Machine-learning estimates, not calculations

ML-predicted HSE run on zincblende Si0.5Ge0.5 (F-43m), Sn_Si–O_Si complex, ordered alloy finished: binding energy (> 0 is attractive) for (O_Si–Sn_Si)⁻¹ from O_Si⁻¹ + Sn_Si⁰ = 0.38 eV
estimated HSE run on 4H-SiC (P63mc), Bi on Si's site next to Ga on Si's site finished: binding energy (> 0 is attractive) for (Bi_Si–Ga_Si)⁰ from Bi_Si⁺¹ + Ga_Si⁻¹ = 0.47 eV
surrogate HSE run on α-Al2O3, C_i–La_Al complex (remark: shallow levels aren't counted) finished: E(+4/+2) - E_VBM = 2.23 eV
ML-estimated HSE run on alpha-quartz SiO2 (P3221), C on Si's site next to P on O's site finished: binding energy (> 0 is attractive) for (C_Si–P_O)⁺¹ from C_Si⁰ + P_O⁺¹ = 2.9 eV
ML-HSE run on monoclinic ZrO2 (P21/c), C on O's site next to interstitial K (remark: shallow levels aren't counted) finished: E(+1/-1) - E_VBM = 2.76 eV
surrogate r²SCAN run on ZnTe (F-43m), migration of the Hf interstitial, zinc-blende, q=0 finished: migration barrier = 1.43 eV
ML-estimated HSE run on monoclinic HfO2 (P21/c), interstitial C next to interstitial Li finished: binding energy (> 0 is attractive) for n-type limit, EF = Ec = 1.18 eV
estimated HSE run on diamond (C), Li_i–Pd_C complex (remark: shallow levels aren't counted) finished: E(0/-1) - E_VBM = 3.06 eV
ML-predicted HSE run on wurtzite GaN (P63mc), Si_N–In_Ga complex (remark: shallow levels aren't counted) finished: E_CBM - E(+1/0) = 2.05 eV
estimated HSE run on rhombohedral AlLaO3, Ni_i–Sr_Al complex finished: binding energy (> 0 is attractive) for p-type limit, EF = Ev = -0.23 eV
estimated HSE run on zincblende GaAs (F-43m), Li_i–P_As complex finished: binding energy (> 0 is attractive) for EF = Ev + Eg/2 = -0.07 eV
surrogate HSE run on C-type Y2O3, Cl_i–Cl_O complex finished: binding energy (> 0 is attractive) for (Cl_O–Cl_i)⁰ from Cl_O⁺¹ + Cl_i⁻¹ = 0.87 eV